Estimates from a network trained on simulations (not simulated directly)

Calculations on orthorhombic ThSe2 (001) deposited on InSe (0001) [P63/mmc] with ML-r²SCAN+rVV10 (remark: this method failed a lab check) yield a work of separation (WoS) of 0.3 J m-2.

Calculations on YAg on AlGaN2(10-10) with ML-r²SCAN yield an areal energy density of the interface of -0.9 J m-2.

With ML-r²SCAN, we obtain for Vac_O⁰ in O9V3Y (P21/m, #11) (O-rich conditions) an E_form of 3.2 eV.

With an ML model of a dielectric-dependent hybrid with spin–orbit coupling, we obtain for the Pb0.5Sr0.5SnO3/SrGe0.25Ti0.75O3 interface grown on SrTiO3(001) (remark: this method failed a lab check) a conduction-band offset (SrTi0.75Ge0.25O3 minus Sr0.5Pb0.5SnO3) of -0.3 eV.

With ML-HSE06 with spin–orbit coupling, we obtain for GaAs0.9375Sb0.0625/Al0.5Ga0.5As0.5625P0.4375 on GaAs(001) (remark: this method failed a lab check) a conduction-band offset (Al0.5Ga0.5As0.5625P0.4375 minus GaAs0.9375Sb0.0625) of 0.2 eV.

With ML-r²SCAN+U, we obtain for F12Fe5OSr (C2/c, #15) (remark: without LO-TO splitting) a highest optical phonon frequency at Γ of 611 cm⁻¹.

With ML-r²SCAN, we obtain for Fe2SiS4 (P-42m) a static dielectric constant κ of 9.

With ML-r²SCAN, we obtain for Co5FrS7Te (C2/m, #12) an effective mass of holes of 1.8 m_0.

Calculations on GaAs0.375Sb0.625/Zn0.9375Mg0.0625Se0.4375Te0.5625 on GaAs(001) with ML-HSE06 with spin–orbit coupling (remark: this method failed a lab check) yield a valence-band offset (GaAs0.375Sb0.625 minus Zn0.9375Mg0.0625Se0.4375Te0.5625) of 0.9 eV.

With ML-r²SCAN, we obtain for Al3Pt on amorphous ZrO2 (remark: a learned potential made the glass) a rigid work of separation of 2.2 J m-2.

Calculations on ZrMn2Si3Ni10 (P42/mnm) with ML-HSE yield a predicted bandgap energy of 0.0 eV.

With ML-DFT-LDA, we obtain for InNb2Sc2Ti (P2, #3) an enthalpy of formation of -0.1 eV/atom.

With ML-r²SCAN+rVV10, we obtain for a-Si–B–Al–O–N (31.9 at.% Si, 8.4 at.% B, 1.7 at.% Al, 16.2 at.% O and 41.8 at.% N) (remark: a learned potential made the glass) a mass density (ρ) of 2.8 g/cm³.

Calculations on Co6MoTa (100) (Pmm2, #25) with ML-r²SCAN yield a WF of 4.8 eV.

Calculations on Ag2CuZn (Imm2, #44) with ML-r²SCAN yield an unscreened plasma frequency of 8.4 eV.

Calculations on amorphous ZrO2 covered by AgRu with ML-r²SCAN (remark: a learned potential made the glass) yield a rigid work of separation of 0.6 J m-2.